| crystal | symmetry | theory | hole effective mass [m₀] |
|---|---|---|---|
| Ag2Ge3S4 | C2/m | ML-r2SCAN+rVV10 | 0.44 |
| GeHfLiO6Ta | R3m | ML-r2SCAN meta-GGA | 2.58 |
| AuGe16F31 | P1 | ML-r2SCAN meta-GGA | 9.8 |
| F2Fe2O9Tc4 | P63/m | ML-r2SCAN meta-GGA | 12.0 |
| HgS2Zn | P3m1 | ML-r2SCAN meta-GGA | 0.86 |
| Cs4NaTl2InCl8 | Pbam | ML-r2SCAN+rVV10 | 1.43 |
| In3NpF7 | Cm | ML-r2SCAN meta-GGA | 2.00 |
| Bi4CrGa7O18 | P2 | ML-r2SCAN+U | 11.0 |
| Ag5Ba2SbTe6 | C2/m | ML-r2SCAN meta-GGA | 0.61 |
| AcMoO8P2 | P-3 | ML-r2SCAN meta-GGA | 9.6 |
| Sr2TeSe5 | P21212 | ML-r2SCAN+rVV10 | 0.86 |
| Ge14H7N3S6 | P2/c | ML-r2SCAN+rVV10 | 0.94 |
| BeGa2Se4 | Pmmn | ML-r2SCAN+rVV10 | 0.77 |
| (NH4)2Pd3(PoTe4)3(TeH)2·2H2O | Cmc21 | ML-r2SCAN+rVV10 | 0.81 |
| Ca2H5I4Rb3Te | C2/m | ML-r2SCAN+rVV10 | 4.4 |
| Br2Mn3Te2 | C2/m | ML-r2SCAN+rVV10 | 0.61 |
| AgPSr | P213 | ML-r2SCAN+rVV10 | 0.58 |
| Ga3MoO6 | R-3 | ML-r2SCAN+U | 6.2 |
| MgAl2Se2S2 | R-3m | ML-r2SCAN+rVV10 | 2.72 |
| La2O5Sn2 | P-4m2 | ML-r2SCAN+rVV10 | 1.17 |
| Mo9O25W | C2 | ML-HSE06 hybrid DFT | 2.33 |
| AgGeI4Na | Imma | ML-r2SCAN+rVV10 | 1.19 |
| Cl5InMnPb | P-4 | ML-r2SCAN+U+rVV10 | 2.89 |
| Sr2EuNbO6 | Fm-3m | ML-r2SCAN meta-GGA | 2.42 |